Surrogate-model predictions

Al2O3 (space group R-3c), Zn_int with charge 0, corundum
functional: ML-predicted HSE06
migration barrier: 1.5 eV